Estimated by a model fitted to DFT

At the ML-HSE06 level, Fe on Mg's site next to interstitial Mn in MgO in Fm-3m (remark: shallow levels aren't counted) shows a location of ε(+2/+1) above the valence band edge of 2.91 eV.
According to estimated HSE06, a vacant N site paired with interstitial C in wurtzite GaN (remark: shallow levels aren't counted) has a +1/0 level relative to the VBM of 2.32 eV.
According to estimated HSE06, a missing Hf atom beside substitutional Si on the O sublattice in m-HfO2 (remark: shallow levels aren't counted) has a ε(+2/0) referenced to the valence band edge of 2.84 eV.
According to ML-predicted HSE06, the first-neighbour pair formed by a single Mn interstitial and Sn substituting for C in 4H-SiC in P63mc (remark: shallow levels aren't counted) has a E(+2/+1) − E_VBM of 1.14 eV.
At the surrogate HSE06 level, As on N's site next to Ga on Al's site in wurtzite AlN (remark: shallow levels aren't counted) shows a +2/+1 level relative to the VBM of 0.72 eV.
According to ML-predicted HSE06, a nearest-neighbor pair of Mg replacing a Si atom and an I_O substitution in orthorhombic Si2N2O (remark: shallow levels aren't counted) has a (+3/+1) level measured from the valence band maximum of 0.64 eV.
At the ML-predicted HSE06 level, the In_C-N_C complex in C in Fd-3m (remark: shallow levels aren't counted) shows a -1/-2 level, VBM-referenced of 5.04 eV.
At the ML-estimated HSE06 level, an oxygen atom occupying a germanium site next to zinc substituting for germanium in Ge-I (remark: shallow levels aren't counted) shows a thermodynamic 0/-1 level above the valence band of 0.71 eV.